# Approximate values from a learned model

ML-r²SCAN run on LaAl4P5 (Immm) finished: shear modulus μ = 43.8 GPa
ML-r²SCAN run on Sr2Y3N4 (R-3m) finished: shear modulus μ = 28.7 GPa